ML-r2SCAN+rVV10 with HSE06 band edges gives the andalusite-type Al2SiO5(101)–Pt(111) interface an electron barrier of 3.68 eV.
ML-r2SCAN+rVV10 with HSE06 band edges predicts that Fe(110) on SrHfO3(001) (orthorhombic perovskite structure) has an electron barrier of 1.64 eV.
ML-r2SCAN+rVV10 with HSE06 band edges predicts that the rock salt-type LiCl(110)–In(101) interface has an electron barrier of 3.70 eV.
ML-r2SCAN+rVV10 with HSE06 band edges predicts that the β-NaFeO2-type MgSiN2(100)–NiAl(110) interface has an electron barrier of 3.16 eV.
ML-r2SCAN+rVV10 with HSE06 band edges gives the wolframite-type ZnWO4(010)–Pd(111) interface an electron barrier of 1.12 eV.
ML-r2SCAN+rVV10 with HSE06 band edges predicts that the zircon-type YPO4(100)–Ce(001) interface has an electron barrier of 2.51 eV.
ML-r2SCAN+rVV10 with HSE06 band edges predicts that the ZrO2(100) (polar orthorhombic hafnia type)–Cu(111) interface has an electron barrier of 1.38 eV.
ML-r2SCAN+rVV10 with HSE06 band edges gives In(101) on LaScO3(010) (orthorhombic perovskite structure) an electron barrier of 2.49 eV.
ML-r2SCAN+rVV10 with HSE06 band edges predicts that the scheelite-type PbWO4(001)–Pb(111) interface has an electron barrier of 0.97 eV.
ML-r2SCAN+rVV10 with HSE06 band edges gives the X2 oxyorthosilicate-type Y2SiO5(−111)–Na(110) interface an electron barrier of 1.71 eV.
ML-r2SCAN+rVV10 with HSE06 band edges gives the litharge-type SnO(001)–Cr(110) interface an electron barrier of -0.18 eV.
ML-r2SCAN+rVV10 with HSE06 band edges predicts that the orthorhombic perovskite-type CaSnO3(001)–CuAu(101) interface has an electron barrier of 1.07 eV.
ML-r2SCAN+rVV10 with HSE06 band edges predicts that Ni(001) on NaF(001) (rock salt structure) has an electron barrier of 3.70 eV.
ML-r2SCAN+rVV10 with HSE06 band edges predicts that Zn(0001) on TiO2(110) (rutile structure) has an electron barrier of 0.50 eV.
ML-r2SCAN+rVV10 with HSE06 band edges gives the TiO2(110) (rutile type)–Pd(001) interface an electron barrier of 0.67 eV.
ML-r2SCAN+rVV10 with HSE06 band edges predicts that the SiO2(110) (rutile type)–Ag(111) interface has an electron barrier of 2.97 eV.
ML-r2SCAN+rVV10 with HSE06 band edges gives the rhombohedral perovskite-type LaAlO3(10−14)–Re(0001) interface an electron barrier of 1.54 eV.
ML-r2SCAN+rVV10 with HSE06 band edges gives the Sn-ended orthorhombic perovskite-type CaSnO3(010)–Cd(0001) interface an electron barrier of 1.11 eV.
ML-r2SCAN+rVV10 with HSE06 band edges gives the orthorhombic perovskite-type LaInO3(010)–Pd(111) interface an electron barrier of 2.51 eV.
ML-r2SCAN+rVV10 with HSE06 band edges predicts that Cu(001) on YF3(001) (β-YF3 structure) has an electron barrier of 4.21 eV.
ML-r2SCAN+rVV10 with HSE06 band edges gives the monoclinic tungsten trioxide-type WO3(010)–Sb(0001) interface an electron barrier of 0.17 eV.
ML-r2SCAN+rVV10 with HSE06 band edges predicts that the molybdite-type MoO3(100)–Ag(001) interface has an electron barrier of 0.41 eV.
ML-r2SCAN+rVV10 with HSE06 band edges predicts that the SiC(110) (zinc blende type)–W(110) interface has an electron barrier of 0.52 eV.
ML-r2SCAN+rVV10 with HSE06 band edges gives the wurtzite-type BeO(11−20)–Re(0001) interface an electron barrier of 5.18 eV.
ML-r2SCAN+rVV10 with HSE06 band edges gives TiAl(101) on Si3N4(10−10) (β-silicon nitride structure) an electron barrier of 3.07 eV.
ML-r2SCAN+rVV10 with HSE06 band edges predicts that the rock salt-type LiF(110)–Ag(001) interface has an electron barrier of 5.96 eV.
ML-r2SCAN+rVV10 with HSE06 band edges gives Ir(001) on CaTiO3(001) (orthorhombic perovskite structure) an electron barrier of 0.59 eV.
ML-r2SCAN+rVV10 with HSE06 band edges predicts that the rutile-type SnO2(101)–Mo(110) interface has an electron barrier of -0.31 eV.
ML-r2SCAN+rVV10 with HSE06 band edges predicts that the rutile-type SnO2(110)–Nb(110) interface has an electron barrier of -0.49 eV.
ML-r2SCAN+rVV10 with HSE06 band edges predicts that the zircon-type HfSiO4(100)–Y(0001) interface has an electron barrier of 1.89 eV.
ML-r2SCAN+rVV10 with HSE06 band edges gives the Zr-ended orthorhombic perovskite-type CaZrO3(010)–Zn(0001) interface an electron barrier of 2.07 eV.
ML-r2SCAN+rVV10 with HSE06 band edges predicts that the Zr-ended orthorhombic perovskite-type CaZrO3(010)–Cr(110) interface has an electron barrier of 1.64 eV.